A fitted model's guesses for possibly hypothetical materials:

We ran an ML model of the study of a defect (r2SCAN+rVV10, against HSE06's band edges) on a Ti substitutional on Al (Ti_Al) in AlSb (P63mc, no. 186) (remark: further charges may be stable) and found that its ΔHf of the defect at EF = E_VBM + Eg/2 in its most favorable growth limit is 1.71 eV.

When interstitial H in Ca2Mg2As2Te (R-3m) is calculated with an ML model of the study of a defect (r2SCAN, against HSE06's band edges) (remark: further charges may be stable), the ΔHf of the defect at EF = E_VBM + Eg/2 in its most favorable growth limit is 1.63 eV.

When V on Sc's site in ScVO4 (I41/a) (in the growth that favours it most) is calculated with ML-r2SCAN with HSE06 band edges (remark: further charges may be stable), the energy of defect formation with the Fermi level at the gap centre is 0.90 eV.

We ran ML-r2SCAN+rVV10 with HSE06 band edges on a C substitutional on Bi (C_Bi) in Ba2MgBiSb (Cmc21, no. 36) (in the growth limit that most favours this defect) (remark: further charges may be stable) and found that its energy of defect formation with the Fermi level at the gap centre is 2.93 eV.

When interstitial Mn (Mn_i) in Mn2GeSe4 (Pnma, no. 62) (in the growth limit that most favours this defect) is calculated with ML-r2SCAN+rVV10 with HSE06 band edges (remark: further charges may be stable), the energy of defect formation with the Fermi level at the gap centre is 1.42 eV.

When a F substitutional on S (F_S) in K6SeS2 (Immm, no. 71) (in the growth limit that most favours this defect) is calculated with ML-r2SCAN+rVV10 with HSE06 band edges (remark: further charges may be stable), the energy of defect formation with the Fermi level at the gap centre is 0.25 eV.

When interstitial Bi (Bi_i) in BiAsO4 (C2/c, no. 15) (in the growth limit that most favours this defect) is calculated with ML-r2SCAN with HSE06 band edges (remark: further charges may be stable), the energy of defect formation with the Fermi level at the gap centre is 3.20 eV.

When Cu on Y's site in YCuI4 (C2/m) (in the growth that favours it most) is calculated with ML-r2SCAN with HSE06 band edges (remark: further charges may be stable), the energy of defect formation with the Fermi level at the gap centre is 0.59 eV.